Estimated by a model fitted to DFT

Te(10-10) grown on triclinic HfZrO4(110) [baddeleyite (110)] by surrogate r2SCAN+rVV10 → ideal work of separation (W_sep) 0.45 J m-2
ThRh3(100) grown on Cu3Al(001) by surrogate r2SCAN+rVV10 → ideal work of separation (W_sep) 4.09 J m-2